glassy Ge–Se (13 at.% Ge and 87 at.% Se) / an ML model of a learned potential / mass per unit volume: 4.0 g/cm3